ML estimates (not first-principles results)

Q: What does ML-r2SCAN meta-GGA give for AgIrRb$_{2}$H$_{6}$ (P-3m1, no. 164) (temperature: 300)?
A: The isotropic average of the lattice thermal conductivity tensor at room temperature without isotopic disorder (phonon Boltzmann equation, r2SCAN meta-GGA) is 2.05 W/mK.

Q: What does ML-r2SCAN meta-GGA give for the As–Cr exchange defect in Cr$_{2}$CuAs$_{2}$ (Immm, no. 71) (charge: 0)?
A: The formation energy of a close antisite pair is 3.11 eV.

Task: estimate the ML-r2SCAN meta-GGA result for amorphous SiO$_{2}$/HfO$_{2}$ with a dipole layer of Sn oxide (10.9×10¹⁴ cations/cm²) (remark: a learned potential made the glass; this method failed a lab check; the HfO2 is largely crystalline).
Answer: ΔV$_{T}$ -0.016 V

Q: What does ML-r2SCAN meta-GGA give for In$_{3}$ZnLa$_{8}$ (Cmc2$_{1}$, no. 36) (remark: without LO-TO splitting)?
A: The highest-frequency Γ mode without LO–TO splitting is 141 cm⁻¹.

Task: estimate the ML-r2SCAN+rVV10 with HSE06 band edges result for the CoSi$_{2}$(111)–1L SnO interface (remark: this method failed a lab check).
Answer: n-SBH 1.58 eV

Task: estimate the ML-r2SCAN meta-GGA result for the TiO$_{5}$Se (001) surface (Pnma, no. 62) (from the bulk band edges).
Answer: ionisation energy 8.21 eV

Task: estimate the ML-r2SCAN+rVV10 result for the BaO(110) (rock salt structure)/Sb(0001) interface (remark: this method failed a lab check).
Answer: W$_{sep}$ 0.78 J m-2

Q: What does ML-r2SCAN+rVV10 give for ZnNiIn4Al4F30 (P-1)?
A: The incompressibility is 47.3 GPa.

Task: estimate the ML-r2SCAN+rVV10 with HSE06 band edges result for the In$_{2}$O$_{3}$(110) (bixbyite structure)/Bi(0001) interface.
Answer: n-SBH 0.12 eV

Q: What does ML-r2SCAN+rVV10 with HSE06 band edges give for the cubic ZnGa$_{2}$O$_{4}$(100)/tetragonal HfO$_{2}$(001) interface?
A: The valence band offset E$_{v}$(ZnGa$_{2}$O$_{4}$) − E$_{v}$(HfO$_{2}$) is -0.22 eV.

Q: What does ML-r2SCAN+rVV10 with HSE06 band edges give for the orthorhombic KO(111)/hexagonal ZnO(10-10) interface, fit 2?
A: The valence band offset E$_{v}$(KO) − E$_{v}$(ZnO) is 1.51 eV.

Task: estimate the ML-r2SCAN meta-GGA result for crystalline Ba3Sc on amorphous ZrO2 (remark: a learned potential made the glass).
Answer: work of separation W$_{sep}$ without relaxation 3.48 J m-2

Q: What does ML-r2SCAN meta-GGA give for the Ca–Si exchange defect in tricalcium disilicate (I4/mmm, no. 139) (charge: 0)?
A: The formation energy of a close antisite pair is 5.87 eV.

Task: estimate the ML-HSE06 with spin–orbit coupling result for the junction between CdTe and GaSb grown on AlSb(001) (remark: this method failed a lab check).
Answer: conduction band offset E$_{c}$(GaSb) − E$_{c}$(CdTe) -0.14 eV

Q: What does ML-r2SCAN meta-GGA give for the crystalline Y$_{3}$ZrTi$_{4}$–a-HfO$_{2}$ interface, with 2 O/nm² at the interface (remark: a learned potential made the glass; this method failed a lab check)?
A: The effective work function is 3.37 eV.

Task: estimate the ML-r2SCAN meta-GGA result for La2ZnIn (Fm-3m).
Answer: E$_{f}$ -0.48 eV/atom